compound  functional  band offset VBM(film) − VBM(substrate) [eV]
ThCu2P2(0001) deposited on Li2CeP2(0001)  ML-r²SCAN+rVV10 with HSE06 band edges  0.69